Approximate values from a learned model for possibly hypothetical materials (not simulated directly).

ML-r²SCAN run on PtSiSr (space group P2_13) finished: room-temperature resistivity = 24.6 μΩ·cm